Estimates, from a fitted model

Columns: ML-estimated heat conductivity [W/(m K)]; ML-estimated volume per atom [Å³]
CuBiSBr2 = 0.73, 24.7
LiScF4 (I4_1/a) = 5.1, 10.89
ZnAl1.95Cr0.05O4 = 10, 9.53
CrSiSe3 = 2.0, 22.0
MgGePAs = 10, 23.0
Pr6Eu3SnSe13 = 0.8, 26.9
TlSmS2 = 1.2, 26.7
Tl3PS3 (R3m) = 0.45, 26.1
Zn2SiSe4 (P2_1/m) = 2.1, 23.4
Ag3NbO3.89Se0.11 = 0.77, 14.56
PdCl = 5.7, 20.4
CoAg3P7 (P2_1/m) = 1.8, 17.12
K2YbHoCl8 = 1.0, 28.7
InAsSSe3 = 1.1, 27.0
BaBiPbSe3F = 0.59, 27.5
TiCd2Sb4Te2Se8 = 0.55, 26.8